Machine-learning estimates, not calculations

BiTi$_{8}$O$_{7}$(010)/tetragonal YSi$_{2}$(101) interface | ML-r2SCAN+rVV10 | ideal work of separation (W$_{sep}$) 1.6 J/m2
WN(0001)/Co$_{2}$MnSn(111) interface | ML-r2SCAN+rVV10 | ideal work of separation (W$_{sep}$) 5.9 J/m2